Estimated by a model fitted to DFT

A complex of Re replacing a Ga atom and a H interstitial in wurtzite GaN was studied in ML-estimated HSE06, where its association energy for Re_Ga(-1) + H_i(+1) → Re_Ga–H_i(0) equals 1.53 eV.
Within estimated HSE06, Si occupying one O site and the O interstitial side by side in monoclinic ZrO2 (P21/c) is found to have a binding energy (positive if they attract) (Si_O(-2) + O_i(-2) → Si_O–O_i(-4)) of -0.2 eV.
A single N atom replacing O and one Li atom in place of a host Hf atom on neighbouring sites in HfZrO4 (Pc) (an ordered alloy) was studied in estimated HSE06 (remark: shallow levels aren't counted), where its transition level for -2/-4 relative to the VBM equals 2.84 eV.
Within ML-predicted HSE06, the Sb_Al-Li_i pair in 2H-AlN (remark: shallow levels aren't counted) is found to have a +3/+1 charge-state transition energy above the VBM of 2.88 eV.